Estimated by a model fitted to DFT

* P6/mmm YCu5(0001) on P-3m1 PtSe2(0001): estimated r²SCAN+rVV10 ideal work of separation 1.6 J/m2